AuInO2 (R-3m) | ML-r2SCAN meta-GGA | ε_inf 6.00
RbSr3Be3(BO3)3F4 (R3m) | ML-r2SCAN meta-GGA | ε_inf 2.45
ordered GaSe₀.₅S₀.₅ (P4/nmm) | ML-r2SCAN meta-GGA | ion-clamped dielectric constant (r²SCAN) 7.87
Fe₂Cs₃F₉ (P6₃/mmc) | ML-r²SCAN+U and HSE06 | ε_inf 2.25
AlNaO₂ (P2₁/c) | ML-HSE06 hybrid DFT | ε_inf 2.41
GaRa₃N₃ (P6₃/m) | ML-r2SCAN meta-GGA | ε_inf 6.99
NpCsO₄ (P4/mmm) | ML-HSE06, on the structure from r²SCAN+U | ion-clamped dielectric constant from the HSE06 hybrid functional 3.99
InMn₂NaSe₄ (I4̄2m) | ML-r²SCAN+rVV10 and HSE06 | ε_inf 5.13
GaNa₂BO₄ (P2₁/c) | ML-HSE06 hybrid DFT | ε_inf 2.56
Rb₆Te₃AsRhSe₁₃ (P3m1) | ML-r²SCAN and r²SCAN+rVV10 | ε_inf 7.58
ordered Mg₀.₂₅Cd₀.₇₅S (P4̄3m) | ML-r2SCAN meta-GGA | ion-clamped dielectric constant (r²SCAN) 4.95
GaNaTe₂ (I4/mcm) | ML-r2SCAN meta-GGA | ion-clamped dielectric constant (r²SCAN) 8.3
In₂MgSiP₄ (P2₁2₁2₁) | ML-r2SCAN meta-GGA | ion-clamped dielectric constant (r²SCAN) 8.6
MnSnP₂O₇ (C2) | ML-HSE06 hybrid DFT | ε_inf 3.19
NdKO₂ (P6₃/mmc) | ML-r²SCAN0 | ε_inf 3.20
GaSc₂MgAsS₈ (Pbcn) | ML-r²SCAN and r²SCAN+rVV10 | ε_inf 6.60